These calculated values have been blurred a little, so none is exact

formula & symmetry & system & method & remark & result \\
\hline
monoclinic ZrO2 & - & niobium in place of one zirconium atom beside gallium replacing a zirconium atom & approximate HSE06 & the host may rearrange around Ga_Zr–Nb_Zr(+2) & ε(+2/+1) above the valence band maximum -0.17 eV \\
α-quartz SiO2 & - & C on Si's site next to Ge on Si's site & approximate HSE06 & - & binding energy (attraction positive) for C_Si(0) + Ge_Si(0) → C_Si–Ge_Si(0) -0.25 eV \\
InP & - & -3 state of vacancy-mediated La_In (V_In partner), zinc-blende & approximate HSE06 & The r2SCAN search in 216 sites also met a path whose top is at only about 1.9 eV & long-range migration barrier (in all three dimensions) 1.78 eV \\
zinc-blende SiGe & F-43m & nearest-neighbor pair of a V_Si vacancy and an antimony atom occupying a silicon site, an ordered alloy & approximate HSE06 & Sb_Si–v_Si(+1) can rearrange into a lower defect; Sb_Si–v_Si can rearrange into a lower defect & binding energy (positive if they attract) (Sb_Si(+1) + v_Si(0) → Sb_Si–v_Si(+1)) 0.39 eV \\
Sc2O3 & Ia-3 & H migration by the interstitial mechanism, bixbyite, charge +1 & approximate r2SCAN & - & activation energy for migration (in all three dimensions) 0.96 eV \\
HfZrO4 & Pc & substitutional silicon on the hafnium sublattice beside scandium substituting for hafnium, an ordered alloy & approximate HSE06 & - & binding energy with the Fermi level at mid-gap 0.35 eV \\
rhombohedral LaAlO3 & R-3c & Ca_La-Si_Al pair & approximate HSE06 & - & ε(+1/0) referenced to the valence band edge 0.12 eV \\
α-Al2O3 & R-3c & 1NN complex of a single H interstitial with a vacant Al site & approximate HSE06 & the host may rearrange around v_Al–H_i(-4); v_Al–H_i(-4) may not be converged & charge transition level (-2/-4) below the conduction band minimum 1.21 eV \\
silicon & - & nearest-neighbour pair of interstitial N and the S_Si substitutional defect & approximate HSE06 & - & transition level below conduction band (+1/0) 0.65 eV \\
germanium & - & Si on Ge's site next to a vacancy of Ge & approximate HSE06 & - & thermodynamic charge transition level (-2/-3) from the valence band 0.81 eV \\
β-Ga2O3 & C2/m & Be on Ga's site next to Mg on Ga's site & approximate HSE06 & - & 0/-1 thermodynamic level (from VBM) 1.34 eV \\
SiC & P63mc & As migration by the vacancy mechanism, 4H, on Si's site, paired with a vacancy of Si, charge -2, unpaired electrons: 1 & approximate r2SCAN & - & hopping barrier for long-range diffusion (within the (0 0 1) plane) 2.79 eV \\
Y2O3 & Ia-3 & Fe substituting Y and migrating via a Y vacancy, q = -3, bixbyite, unpaired electrons: 5 & approximate r2SCAN & - & activation energy for migration (in all three dimensions) 2.14 eV \\
tetragonal SrTiO3 & - & nearest-neighbor pair of interstitial H and Al at a Ti site & approximate HSE06 & sensitive to the host's soft mode; the perfect host can distort, which the reference lacks & binding energy for Al_Ti(0) + H_i(+1) → Al_Ti–H_i(+1) -0.06 eV \\
rutile SnO2 & - & Ta substituting for Sn next to N on the O sublattice & approximate HSE06 & - & binding energy (positive if they attract) (between neutral defects) 1.14 eV \\
InGaZnO4 & P2/m & nearest-neighbour pair of Ga occupying one Zn site and a vacancy on the In sublattice, an ordered alloy & approximate HSE06 & Ga_Zn–v_In can rearrange into a lower defect & binding energy for Ga_Zn(+1) + v_In(-2) → Ga_Zn–v_In(-1) 0.7 eV \\
polar orthorhombic HfO2 & - & Sr occupying one Hf site and N on the O sublattice on neighbouring sites & approximate HSE06 & - & transition level below conduction band (-1/-2) 3.55 eV \\
bixbyite In2O3 & Ia-3 & Al on In's site next to Si on In's site & approximate HSE06 & the host may rearrange around Al_In–Si_In(+3) & +3/+2 level relative to the VBM 0.36 eV \\
quartz-type GeO2 & - & substitutional N on the O sublattice diffusing with a O vacancy with charge +1 & approximate HSE06 & r2SCAN's barrier changed by -0.34 eV from the smaller supercell to the larger, so it may not be converged in the cell's size; In r2SCAN a form with the empty site further from the guest, or the host further rearranged, lies up to 1.4 eV below the lowest compact form; The r2SCAN search in 243 sites also met a path whose top is at only about 2.0 eV & long-range migration barrier (in all three dimensions) 3.27 eV \\
2H-WS2 & P63/mmc & complex of a C_S substitution and substitutional O on the S sublattice & approximate HSE06 & C_S–O_S(-1) has its parts in two layers & stabilization energy of the pair in C_S(-1) + O_S(0) → C_S–O_S(-1) 0.26 eV \\
CaF2 & Fm-3m & Au_int [+1], fluorite-type & approximate HSE06 & - & kinetic barrier to long-range diffusion (in all three dimensions) 0.96 eV \\
BN & P63/mmc & interstitial Pt diffusion, hexagonal, charge 0 & approximate r2SCAN & - & migration barrier (within the (0 0 1) plane) 0.64 eV \\
wurtzite AlN & - & Zn atom occupying an Al site beside Be substituting for Al & approximate HSE06 & - & reaction energy gain for Be_Al(0) + Zn_Al(-1) → Be_Al–Zn_Al(-1) 0.09 eV \\
wurtzite GaN & - & Zn on Ga's site next to interstitial F & approximate HSE06 & Zn_Ga–F_i(+1) can rearrange into a lower defect; Zn_Ga–F_i can rearrange into a lower defect & +1/0 thermodynamic level (from VBM) 0.21 eV \\